Output of a DFT surrogate for materials that may not exist (not simulated directly)

ML-r2SCAN+rVV10 gives radium barium bromide (RaBaBr4) in No. 166 an in-plane (ab) hole effective mass of 1.93 m_e.